Estimates for ideal, clean interfaces

ML-estimated r2SCAN+rVV10 gives R-3m PdCoO2(0001) on P4/mmm MnPd(110) a W<sub>sep</sub> of 4.21 J/m^2.
ML-estimated r2SCAN+rVV10 predicts that the GeS(100)/GaSb(111)A interface has a W<sub>sep</sub> of 0.44 J/m^2.